Surrogate-model predictions

4H-SiC in No. 186, B_C-In_C associate by surrogate hybrid DFT (HSE06) → pairing energy for (B_C-In_C)^{2+} formed from B_C^{0} + In_C^{2+} (isolated defects minus complex) 1.42 eV
theta-Al2O3, P_O-Si_Al associate by ML-hybrid DFT (HSE06) (remark: shallow levels aren't counted) → (0/+) charge transition level above the VBM 2.29 eV